Surrogate-model predictions

We ran ML-HSE06 on a nearest-neighbor Ta(Zr)–Mn(i) pair in monoclinic ZrO2 (remark: shallow levels aren't counted) and found that its trap level E_t − E_v (2+/+) is 3.29 eV.
When Na on Mo's site next to interstitial vanadium (V, which isn't a vacancy) in 2H-MoS2 (P63/mmc) is calculated with ML-HSE06 (remark: shallow levels aren't counted), the trap level E_t − E_v (0/−) is 0.6 eV.